Properties predicted by machine learning:

According to ML-r2SCAN+rVV10 with HSE06 band edges, ZnGeO₃ (0001)/Ag₂ZnSiS₄ (010) has a valence-band offset (film minus the substrate) of -1.29 eV.
At the ML-r2SCAN meta-GGA level, Zr2RhAl3 (P63/mmc) shows a predicted VBM–CBM gap of 0.00 eV.